crystal & space group & method & result \\
\hline
RaCuNbS4 & I-4 & ML-r2SCAN+rVV10 & theoretical density 4.49 g/cm^3 \\
tetragonal holmium chromate(V) & I4$_1$22 & ML-r2SCAN+U & specific heat at constant volume at 298 K 0.402 J/(g K) \\
orthorhombic Sc$_2$Cu$_3$ intermetallic & Cmcm & ML-r2SCAN & cohesive energy of the solid 4.15 eV atom⁻¹ \\
triclinic MgZrTl$_2$As$_6$PtSe$_{14}$ & P$\bar{1}$ & ML-r2SCAN+rVV10 shifted to the HSE06 gap & photon energy at which the direct absorption coefficient reaches 1 μm⁻¹ 1.74 eV \\
Y2InP2Pt2Au & P1 & ML-r2SCAN & quasi-static Q$_{LSPR}$ (−ε$_1$/ε$_2$) at 633 nm 0.01 \\
BaYRuRh & P4mm & ML-r2SCAN & C33 85 GPa \\
TiHf2O6 & P42/mnm & ML-r2SCAN & index of refraction 2.27 \\
orthorhombic tantalum zinc niobium oxide Ta$_2$ZnNb$_2$O$_9$ & Cmc2$_1$ & ML-r2SCAN+rVV10 & cell volume per atom 11.8 Å3/atom \\
BaAl2Sc2O7 & R32 & ML-r2SCAN shifted to the HSE06 gap & 589 nm absorption coefficient due to k-conserving transitions 0.0 per μm \\
hexagonal Ca$_{10}$V$_3$O$_{24}$As$_3$F$_2$ & P$\bar{6}$ & ML-r2SCAN & largest frequency gap in the phonon band structure 214 1/cm \\
hexagonal NbNiIr intermetallic & P6$_3$/mmc & ML-r2SCAN & max. atomic-sphere spin moment m$_s$ 0.37 μ_B \\
orthorhombic GaRu$_3$ intermetallic & Pma2 & ML-r2SCAN & cell volume per atom 13.5 Å3/atom \\